Estimates from a network trained on simulations for possibly hypothetical materials (not simulated directly):

| compound | space group | system | functional | remark | result |
|---|---|---|---|---|---|
| ML WSSe (S side down) on a Pd(111) electrode | - | - | ML-r²SCAN+rVV10 with HSE06 band edges | this method failed a lab check | Schottky barrier to the conduction band 0.90 eV |
| monoclinic Ca8Ga2Sn | C2/m, monoclinic | - | ML-r2SCAN | - | enthalpy of formation -0.39 eV/atom |
| rhombohedral BaIn2Se2 | R-3m, rhombohedral | temperature: 300 | ML-r²SCAN+rVV10 | - | isotopically pure average lattice thermal conductivity at 300 K (r2SCAN, BTE) 1.60 W/(m K) |
| rhombohedral Ag10Ca6In3Zr3 | R-3, rhombohedral | - | ML-r2SCAN | - | electron-phonon resistivity at 300 K 86 μΩ-cm |
| trigonal O21P3SiTe2V3 | P31m, trigonal | silicon antisite on the tellurium site | ML-HSE06 | further charges may be stable | acceptor ionization energy (0/−) 2.50 eV |
| monoclinic As2Po4Sb(001) surface | C2/m, monoclinic | - | ML-r²SCAN+rVV10 | - | γ_surf 0.25 J/m2 |
| monoclinic EuK3O12Pu2 | C2/c, monoclinic | - | ML-r²SCAN+U | - | shear modulus G 27.3 GPa |
| Hf2Au4N3 | P42/mnm | (103) surface | ML-r2SCAN | - | E_vac − EF 4.59 eV |
| AgGaS2(101) (I-42d)/AlAs(100) (F-43m) | - | - | ML-r²SCAN+rVV10 | this method failed a lab check | work of separation 1.17 J/m2 |
| hexagonal titanium | P63/mmc, hexagonal | dilute Fe solute | ML-r2SCAN | - | heat of solution with respect to the pure elemental solute 0.63 eV |
| monoclinic CdSi2Sr3(10-2) surface | P21/c, monoclinic | - | an ML model of the study of adsorption in HSE06 (starting from r²SCAN's structures) | - | E_ads(N) from HSE06 -0.55 eV |
| Si0.73Sc0.21Ti0.06O1.73N0.11 glass | - | - | ML-r2SCAN | a learned potential made the glass | estimated E_gap (incl. tail states) 3.14 eV |